Estimated by a model fitted to DFT

surrogate HSE06 run on theta-alumina, Na–Sr defect pair (Na_{Al}–Sr_{Al}) (remark: shallow levels aren't counted) finished: (+2/+1) level relative to the valence band maximum = 0.02 eV